Estimates, from a fitted model

Columns: ML-estimated Debye characteristic temperature [K]; ML-estimated thermal conductivity k [W/mK]; ML-estimated compression modulus [GPa]; ML-estimated tensile modulus [GPa]; ML-estimated atomic volume [Å³]
Y₃ZnSb₃F₂₆: 300 1.6 35 52 14.5
TiZnAs₂Pd₂: 260 2.1 120 116 16.2
Yb2Al: 180 4.0 37 52 29
HfSb: 250 13 100 141 23
CuPt3: 280 60 250 209 14.2
CaCd₀.₀₂Zn₁.₉₈Sb₂: 230 2.3 51 49.1 26
NNi6W6: 410 10 340 371 12.4
Ba₂HfNb: 120 6.5 20 25.4 38
YMg₆Al₆: 440 29 59 89 20
Ba₀.₉₂Ni₄Sb₆.₈₁Sn₅.₁₉: 270 16 90 115 23
ZnCoAu₂: 230 43 160 130 14.7
Nb0.8Co0.92Cd0.08Sb: 360 5.6 150 189 17.8
rhombohedral Na₄FeH₆ (R3̄c): 450 2.6 31 53 11.5
LaCo₂: 210 11 100 72 16.9
CePd₂Pb: 170 9 90 66 21
cubic Mn₁.₀₁Rh₀.₀₃₉₆Co₀.₄₅₅₄Ni₀.₄₉₅ (Pm3̄m): 410 35 130 187 12.5
Mo₅As₄Ni₄: 370 4.5 200 207 13.7
RbMgBi: 190 2.6 23 33.0 35
Ga₄Li₂Te₇: 190 2.3 28 36.4 29
Pr4Co1.25Fe0.75In0.965Ge4: 260 1.6 79 107 22
Sr2BaZn2As2O2: 270 1.5 59 95 20
DyCuAs: 310 4.9 90 138 18.8
Li₂Ge₇Te₆H₂: 190 1.6 23 30.1 25
ScNbZr: 260 16 90 84 22